Rough figures, taken from calculations and perturbed at random

{"formula": "cubic diamond (C)", "case": "carbon self-interstitial neighboring a substitutional phosphorus dopant", "xc": "approximate HSE06", "remark": "the host may rearrange around P_C–C_i(-1)", "binding energy of the complex (P_C^× + C_i′ → (P_C-C_i)′, energy cost of separating the pair) [eV]": 5.93}
{"formula": "baddeleyite-type HfO2", "case": "tungsten at the hafnium position neighboring silicon at the hafnium position", "xc": "approximate HSE06", "binding energy of the complex (Si_Hf^× + W_Hf^•• → (Si_Hf-W_Hf)^••, energy cost of separating the pair) [eV]": 0.81}
{"formula": "monoclinic ZrO2", "sg": "P21/c", "case": "Ge on Zr's site next to Ti on Zr's site", "xc": "approximate HSE06", "remark": "the host may rearrange around Ge_Zr–Ti_Zr(+2); the host may rearrange around Ti_Zr(+2)", "binding energy of the complex (Fermi level at the host's own trapped hole's level, energy cost of separating the pair) [eV]": 0.23}
{"formula": "wurtzite GaN", "sg": "No. 186", "case": "interstitial hydrogen atom neighboring carbon at the gallium position", "xc": "approximate HSE06", "binding energy of the complex (neutral pair from neutral constituents, energy cost of separating the pair) [eV]": 3.23}
{"formula": "corundum Al2O3", "case": "diffusion of interstitial silicon, net charge +4", "xc": "approximate r2SCAN", "remark": "r2SCAN's barrier changed by +0.51 eV from the smaller supercell to the larger, so it may not be converged in the cell's size", "ΔE_m for 3D migration [eV]": 3.14}
{"formula": "3C-CSi", "case": "diffusion of interstitial tungsten, singly positive, unpaired electrons: 1", "xc": "approximate HSE06", "ΔE_m for 3D migration [eV]": 1.74}
{"formula": "hafnium zirconium oxide HfZrO4", "sg": "No. 7", "case": "nitrogen at the oxygen position neighboring nitrogen at the oxygen position, alloy in an ordered configuration", "xc": "approximate HSE06", "E(2+/1+) - E_VBM [eV]": 2.52}
{"formula": "diamond cubic Si", "sg": "Fd-3m", "case": "Bi on Si's site next to C on Si's site", "xc": "approximate HSE06", "binding energy of the complex (E_F at midgap, energy cost of separating the pair) [eV]": 0.15}
{"formula": "cubic O3Y2", "sg": "No. 206", "case": "oxygen self-interstitial neighboring hafnium at the yttrium position", "xc": "approximate HSE06", "binding energy of the complex (E_F at midgap, energy cost of separating the pair) [eV]": 0.59}
{"formula": "tetragonal rutile O2Sn", "case": "antimony at the tin position neighboring indium at the tin position", "xc": "approximate HSE06", "binding energy of the complex (neutral pair from neutral constituents, energy cost of separating the pair) [eV]": 3.03}
{"formula": "indium gallium zinc oxide InGaZnO4", "sg": "No. 10", "case": "tin at the indium position neighboring magnesium at the zinc position, alloy in an ordered configuration", "xc": "approximate HSE06", "binding energy of the complex (E_F at the VBM, energy cost of separating the pair) [eV]": -0.18}
{"formula": "α-quartz O2Si", "sg": "No. 154", "case": "tin at the silicon position neighboring hafnium at the silicon position", "xc": "approximate HSE06", "binding energy of the complex (neutral pair from neutral constituents, energy cost of separating the pair) [eV]": -0.68}
{"formula": "calcium fluoride CaF2", "sg": "No. 225", "case": "yttrium at the calcium position neighboring lanthanum at the calcium position", "xc": "approximate HSE06", "remark": "the host may rearrange around La_Ca–Y_Ca(0); the host may rearrange around La_Ca–Y_Ca(-1)", "E(0/1-) - E_VBM [eV]": 8.21}
{"formula": "hexagonal BN", "case": "diffusion of interstitial carbon, doubly negative", "xc": "approximate r2SCAN", "(0 0 1) in-plane migration barrier [eV]": 1.02}
{"formula": "rock-salt MgO", "case": "magnesium vacancy neighboring nitrogen at the oxygen position", "xc": "approximate HSE06", "remark": "N_O–v_Mg(+5) may not be converged; N_O–v_Mg can rearrange into a lower defect; N_O(+4) may not be converged", "binding energy of the complex (N_O^•••• + V_Mg^• → (N_O-V_Mg)^•••••, energy cost of separating the pair) [eV]": 5.44}